Ag2Co2La10Pd3 (No. 156)
functional: ML-r2SCAN
maximum local spin magnetic moment μ_spin within a sphere: 0.4 μB